| crystal | symmetry | system | theory | remark | result |
|---|---|---|---|---|---|
| NaAgRu | P4/nmm | (001) surface | ML-RPBE | - | DFT (RPBE) adsorption energy for O* 0.56 eV |
| Nb3Ga2 on 4H-SiC(000-1) | - | - | ML-r2SCAN with HSE06 band edges | this method failed a lab check | electron Schottky barrier 1.66 eV |
| AuTe₅Se₈(512̄) surface | C2/m, No. 12 | - | ML-r2SCAN | - | surface energy 0.12 J m⁻² |
| YbMn2O5 | Pbam | neutral O vacancy, O-rich | ML-r2SCAN | - | defect formation enthalpy ΔHf 3.05 eV |
| Zr₃CaSr₂Si₃O₁₅ | C2/c, No. 15 | - | ML-r2SCAN | without LO-TO splitting | maximum zone-center phonon frequency (no LO-TO splitting) 1028 cm⁻¹ |
| AlY₃GeSi₄(211) surface | I4₁md, No. 109 | - | ML-RPBE | - | DFT (RPBE) adsorption energy for C* 2.65 eV |
| GaY₃S₂(001) surface | Immm, No. 71 | - | ML-RPBE | - | DFT (RPBE) adsorption energy for N* -0.76 eV |
| CdLiKS₂ | P3m1, No. 156 | - | ML-HSE06 | - | estimated energy gap 2.70 eV |
| amorphous ZrO₂/crystalline OsW interface | - | - | ML-r2SCAN | a learned potential made the glass; this method failed a lab check | effective work function of the metal on the dielectric 4.25 eV |
| cubic PbF₂(110)/hexagonal MoS₂(0001) | - | - | ML-r2SCAN+rVV10 with HSE06 band edges | - | valence band offset ΔEv (positive if lower in the substrate) -1.47 eV |
| Ba3CaRh2O9 | C2/c | neutral O vacancy, O-rich | ML-r2SCAN | - | defect formation enthalpy ΔHf 1.79 eV |
| cubic Au(111)/cubic ZnGa₂O₄(100) | - | - | ML-r2SCAN+rVV10 | this method failed a lab check | work of interfacial separation 1.04 J m⁻² |
| film of Ca(001) on rutile-type GeO₂(110) | - | - | ML-r2SCAN+rVV10 | this method failed a lab check | work of separation (WoS) 2.90 J m⁻² |
| Pt₄PdB | P6/mmm, No. 191 | - | ML-r2SCAN, quasi-harmonic to first order | - | average linear CTE at 300 K (r2SCAN) 9.8 ×10⁻⁶ K⁻¹ |
| CO | Pca21 | interstitial C | ML-r2SCAN+rVV10 with HSE06 band edges | further charges may be stable | acceptor ionization energy (0/1−) 3.53 eV |
| Mg₄Ni₈Ge₄AsTe₁₅(100) surface | Cm, No. 8 | - | ML-r2SCAN | - | surface energy 0.36 J m⁻² |
| Zn₀.₈₁₂₅Mg₀.₁₈₇₅Se–AlSb heterointerface, pseudomorphic on InP(001) | - | - | ML-HSE06+SOC | this method failed a lab check | valence band offset ΔEv (positive if lower in the second layer) -1.51 eV |
| PtNiCs₄As₄(001) surface | Amm2, No. 38 | - | an ML model of the study of adsorption in HSE06 (starting from r2SCAN's structures) | - | CO adsorption energy (HSE06) -0.48 eV |
| Ce3TiCu2Si6Mo9 | P2/m | - | ML-r2SCAN | - | B0 167 GPa |
| Be3TeS2 | Cc | - | ML-r2SCAN | - | isotropic average of the lattice thermal conductivity tensor at 300 K without isotopic disorder (phonon Boltzmann equation, r2SCAN meta-GGA) 39 W/m·K |
| BaSi₇Hg₁₄Pd₂₂ | Pmm2, No. 25 | - | ML-r2SCAN | - | enthalpy of formation -0.37 eV per atom |
| PbCuLa(101̄0) surface | P6̄2m, No. 189 | - | ML-r2SCAN | - | surface energy 1.00 J m⁻² |
| ordered Ba₀.₇₅Ca₀.₂₅MgF₄ | Cm, No. 8 | - | ML-r2SCAN | - | clamped-ion dielectric permittivity ε(∞) 2.19 |
| BiGa₃In₃ | R3̄, No. 148 | - | ML-r2SCAN | - | estimated energy gap 0.00 eV |
| GaBN₂ | P1̄, No. 2 | - | ML-DD-r2SCANH with spin-orbit coupling | - | estimated energy gap 4.76 eV |
| Zr2Ni on O-terminated diamond(001) | - | - | ML-r2SCAN | - | γ_int -5.90 J m⁻² |
| RbK(OH)2 | I4/m | (110) surface, from the bulk band edges | ML-HSE06 | - | ionization potential (IP) 5.08 eV |
| Ag₂GeTeS₂(112) surface | Imm2, No. 44 | from the bulk band edges | ML-HSE06 | - | ionization potential (IP) 5.80 eV |
| Sn₂LiSe₃ | P1̄, No. 2 | - | ML-r2SCAN+rVV10 | - | estimated energy gap 0.10 eV |
| MgV₂O₁₀P₂ | P2₁/c, No. 14 | - | ML-r2SCAN+U and HSE06 | - | static dielectric constant ε0 8.0 |
| Zn on amorphous HfSiO4 with 2 O/nm² between them | - | - | ML-r2SCAN | a learned potential made the glass | unrelaxed work of separation 1.22 J m⁻² |
| GaP/Al0.6875Ga0.3125As0.4375P0.5625 on GaP(001) | - | - | ML-HSE06+SOC | this method failed a lab check | valence band offset ΔEv (positive if lower in the second layer) 0.05 eV |